At the ML-HSE06 hybrid DFT level, orthorhombic LaSeO4Cl (Pnma, No. 62) shows an estimated energy gap of 5.52 eV.